formula & space group & system & method & result \\
\hline
interface of In$_{0.75}$Al$_{0.25}$P with In$_{0.5625}$Ga$_{0.4375}$As$_{0.75}$P$_{0.25}$ on a (001) InP substrate & - & - & ML-HSE06+SOC & predicted band gap E$_g$ of In$_{0.75}$Al$_{0.25}$P 1.76 eV \\
Ag$_4$La$_5$Mg$_3$Ni$_2$Se$_4$Ti & P1, #1 & - & ML-r2SCAN & imaginary part of the dielectric constant due to interband transitions at 3 eV 9.0 \\
Au$_2$O$_{18}$P$_3$V$_3$ & P$\bar{1}$, #2 & temp. 300 K & ML-r2SCAN & phonon thermal conductivity κ$_{ph}$ in grains of size 100 nm 2.04 W/m·K \\
AgAu$_2$Ga$_2$La & P$\bar{3}$m1, #164 & - & ML-r2SCAN & ρ$_{calc}$ 10.7 g/cm³ \\
As$_2$GeS$_6$ & R3, #146 & temp. 300 K & ML-r2SCAN+rVV10 & heat-capacity-weighted anharmonic linewidth-to-frequency ratio in percent 1.65 \\
Al$_3$As$_7$In$_3$Li$_3$ & P$\bar{1}$, #2 & - & ML-r2SCAN+rVV10 & energy separation ΔE to the next valence band 0.081 eV \\
Fm-3m PbTe(100) on Fm-3m GeTe(110) & - & - & ML-r2SCAN+rVV10 with HSE06 band edges & CBM of PbTe relative to GeTe -0.40 eV \\
GaInNi$_2$Ta$_2$ & P$\bar{4}$m2, #115 & - & ML-r2SCAN+rVV10 shifted to the HSE06 gap & static index of refraction (electronic only) 4.89 \\
BFeLu$_{10}$Si$_6$ & P2$_1$/c, #14 & - & ML-r2SCAN & ρ$_{calc}$ 8.62 g/cm³ \\
AgGa$_3$Y$_2$ & Fmmm, #69 & - & ML-r2SCAN & imaginary part of the dielectric constant due to interband transitions at 1.5 eV 19.7 \\
Ca$_3$IrLi$_3$Pd$_2$ & P$\bar{6}$2m, #189 & - & ML-BEEF-vdW & electronic density of states at the Fermi level N(E$_F$) 0.339 per eV per atom \\
As$_8$CaPt$_6$Sr$_3$Zn$_2$ & Cm, #8 & - & ML-r2SCAN & imaginary part of the dielectric constant due to interband transitions at 5 eV 7.76 \\
P$_3$Rh$_6$ScSi & P$\bar{6}$, #174 & - & ML-r2SCAN & Re ε$_r$ at 633 nm wavelength 8.2 \\
Ag$_2$Pd$_5$Si$_3$ & Cmcm, #63 & - & ML-r2SCAN & 700–1350 nm absorption cross section per volume of a sphere in water in the small-particle limit 5.20 μm²/μm³ \\
GeNb$_2$Sb$_3$ & P4/mmm, #123 & - & ML-r2SCAN & cohesive energy per atom 4.23 eV atom⁻¹ \\
ClO$_3$Tl & R3m, #160 & - & ML-r2SCAN & maximum d$_{33}$ over all directions 27.9 pC/N \\